Surrogate-model predictions

{"formula": "tetragonal molybdenum dioxide (101)/tetragonal manganese aluminum (001)", "xc": "surrogate r2SCAN+rVV10", "W_sep [J m-2]": 2.88}
{"formula": "hexagonal PtSb (10-10)/β-NaN3 (01-12)", "xc": "surrogate r2SCAN+rVV10", "remark": "this method failed a lab check: work of separation", "W_sep [J m-2]": 0.26}